# Surrogate-model predictions for possibly hypothetical materials (not calculations)

[ML-G0W0 with spin-orbit coupling] SnCu3O4 (Pnnm): estimated E_gap = 1.19 eV
[ML-PBEsol] Nb3V6C8 (P-43m): estimated E_gap = 0.00 eV
[ML-r²SCAN+rVV10 with HSE06 band edges] Pd(111) on a BaSrTi2O6(100) [perovskite (110)] substrate (remark: this method failed a lab check): electron barrier height = 0.43 eV
[ML-r²SCAN] Ti2CaBaO6 (P1): hole effective mass mh* = 2.64 m_0
[ML-r²SCAN] ZrTa–ZrO2 interface (remark: a learned potential made the glass): unrelaxed work of separation = 3.98 J/m²
[ML-r²SCAN] AuPd6Sb (P-6m2): Drude plasma frequency = 3.58 eV
[ML-r²SCAN] ZrTi2SnO8 (C2) (remark: without LO-TO splitting): highest optical phonon frequency at Γ = 773 1/cm
[ML-HSE06] AlYbLa2Br3 (P4/mmm): estimated E_gap = 0.00 eV
[ML-r²SCAN+rVV10 with HSE06 band edges] Co(0001)/Ta2O5(111) interface: electron barrier height = 1.12 eV
[ML-r²SCAN] Fe4NaN4 (C2): estimated E_gap = 0.00 eV
[ML-r²SCAN] Pd5Fe3 (Cmmm): K0 = 179 GPa
[ML-r²SCAN] Cu6Ga9Al3Ti12Ca2 (Cmcm): E_f = -0.43 eV atom⁻¹
[ML-r²SCAN] Rh6Ir3Y2Ca (R-3m): K0 = 191 GPa
[ML-r²SCAN] Ta3GaO9 (P-6c2) (remark: without LO-TO splitting): highest optical phonon frequency at Γ = 1016 1/cm
[ML-r²SCAN with HSE06 band edges] SrMoO4 (P21/c), interstitial H (remark: further charges may be stable): ε(0/-) − Ev = 4.94 eV
[ML-r²SCAN+rVV10] ordered GeTe0.25S0.75 (P3_112): average lattice thermal conductivity κL at 300 K without isotope scattering (Boltzmann transport equation, r2SCAN) = 2.27 W/(m K)
[ML-r²SCAN] Os7ReHf8 (Pm-3m): estimated E_gap = 0.00 eV
[ML-r²SCAN] a-SiO2/a-HfO2 interface with Sn–Eu oxide interlayer (cation ratio 75:25) (remark: a learned potential made the glass; this method failed a lab check; the HfO2 is largely crystalline): ΔVth = -0.118 V
[ML-r²SCAN] TiSnO4 (Cmmm): r2SCAN electronic dielectric constant = 5.17
[ML-r²SCAN] Ga4Si3N8 (P2_1): modulus of elasticity in shear = 128 GPa
[ML-HSE06 + SOC] InGaP (75% In)/In0.125Al0.875As0.25P0.75 heterojunction, pseudomorphic on GaAs(110) (remark: this method failed a lab check): valence band lineup (In0.75Ga0.25P measured from In0.125Al0.875As0.25P0.75) = 0.40 eV
[ML-r²SCAN, quasi-harmonic to first order] NiZnMg2Hf4O12 (P-1): αV/3 at 300 K (r2SCAN) = 7.8 ppm/K
[ML-r²SCAN] Sn3Mn5O (101) surface (I4/mcm): E_vac − EF = 4.24 eV
[ML-r²SCAN+rVV10] Pt(111)/YB2(10−11) interface (remark: this method failed a lab check): interfacial cleavage energy = 4.19 J/m²
[ML-r²SCAN] NiRu4Ti5 (P4/mmm): Drude plasma frequency = 3.48 eV
[ML-PBEsol] BTa2Sb5O9 (P4/mmm): modulus of elasticity in shear = 42.0 GPa
[ML-r²SCAN+rVV10] Zn2Sr3Ba3Se8 (Cmmm), neutral V_Se, Se-rich limit: formation energy = 3.75 eV
[an ML model of a dielectric-dependent hybrid + SOC] KTa0.5Sb0.5O3/La0.5Bi0.5ScO3 heterojunction, pseudomorphic on PbSnO3(001) (remark: this method failed a lab check): valence band lineup (KTa0.5Sb0.5O3 measured from La0.5Bi0.5ScO3) = -1.05 eV
[ML-r²SCAN] Pt8Ge2Sb (010) surface (C2/m): r²SCAN adsorption energy of F = -0.03 eV
[ML-r²SCAN] PtFe (101) surface (I4/mcm): surface energy = 1.99 J/m²
[ML-r²SCAN] Ni5La (0001) surface (P6/mmm): surface energy = 1.97 J/m²
[ML-r²SCAN] Ni3FeIn16Sr4 (R32), one indium and one nickel atom with their lattice sites swapped, charge: 0: formation energy of a close antisite pair = 1.13 eV